Learned estimates of DFT results for real and hypothetical materials

ML-r2SCAN with HSE06's shift predicts that a-Hf–Al–Zr–O–N (15.5 at.% Hf, 13.3 at.% Al, 8.1 at.% Zr, 54.9 at.% O and 8.2 at.% N) (remark: a learned potential made the glass; this method failed a lab check) has an estimated Tauc band gap of 4.2 eV.